These calculated values have been blurred a little, so none is exact

- hafnium dioxide (HfO2) (space group Pca2_1, #29), yttrium–titanium defect pair (Y_Hf–Ti_Hf): approximate HSE06 hybrid DFT association energy (neutral pair from neutral constituents, positive means attraction) 0.53 eV